# Neural-network predictions for possibly hypothetical materials (not calculations)

ML-r2SCAN+rVV10 gives amorphous Zr94Ti6 oxide (remark: a learned potential made the glass) an energy of formation from the elements of -3.65 eV per atom.
ML-r2SCAN+rVV10 predicts that triclinic ordered W0.2Mo0.8S2 (space group P1) has an E_f of -0.97 eV per atom.
ML-r2SCAN+rVV10 with HSE06 band edges predicts that V on Mo's site in MoO3 (space group P21/m) (remark: further charges may be stable) has a (+/0) level relative to the valence band maximum of 1.19 eV.
ML-r2SCAN meta-GGA predicts that the RhSi/ZnO (0001) metal-semiconductor junction has an interfacial energy σ of 0.65 J m-2.
ML-r2SCAN+rVV10 gives the (001) surface of tetragonal CsAl6O2As5 (space group P-4m2) a surface formation energy of 0.35 J m-2.
ML-r2SCAN+rVV10 gives amorphous (Al2O3)0.9(B2O3)0.1 (remark: a learned potential made the glass) an energy of formation from the elements of -3.15 eV per atom.
ML-r2SCAN meta-GGA gives a neutral O-site vacancy in triclinic ordered Ga0.5Al1.5O3 (space group P-1) (oxygen chemical potential at its upper limit) an energy of formation of 5.39 eV.
ML-r2SCAN meta-GGA predicts that the (112) surface of tetragonal ThCo2AlGe (space group I4mm) has a surface formation energy of 1.53 J m-2.
ML-r2SCAN meta-GGA gives rhombohedral SrLa2ZrO6 (space group R-3) a CBM effective mass of 2.06 m_e.
ML-r2SCAN meta-GGA gives the crystalline Ag3Nb/HfO2 interface (remark: a learned potential made the glass; this method failed a lab check) an effective workfunction Φ_eff of 3.98 eV.
ML-r2SCAN with HSE06 band edges gives Hf2Ga3 on BAs(001) (remark: this method failed a lab check) a φBn of 1.14 eV.
ML-r2SCAN meta-GGA predicts that orthorhombic SrLiN12 (space group Immm) has a bulk resistivity at room temperature of 58 micro-ohm cm.